crystal; theory; remark; estimated Tauc gap [eV]
a-Ge–Sb–Se–S (2 at.% Ge, 21 at.% Sb, 5 at.% Se and 72 at.% S); ML-r2SCAN with HSE06's shift; "a learned potential made the glass; this method failed a lab check"; 1.75
amorphous Ge13As13Se44S30; ML-r2SCAN with HSE06's shift; "a learned potential made the glass; this method failed a lab check"; 1.92
a-AlNbOx (Al:Nb = 51:49); ML-r2SCAN with HSE06's shift; "a learned potential made the glass; this method failed a lab check"; 4.35
a-TaTiOx (Ta:Ti = 83:17); ML-r2SCAN with HSE06's shift; "a learned potential made the glass; this method failed a lab check"; 4.46